Surrogate-model predictions

At the estimated r2SCAN+rVV10 level, PdTe(101̄0) with a Nb₅Se₄(110) overlayer shows an interface separation energy of 0.77 J m-2.
At the estimated r2SCAN+rVV10 level, KDyS₂(101̄1) with a LiGa(111) overlayer (remark: this method failed a lab check: work of separation) shows an interface separation energy of 0.8 J m-2.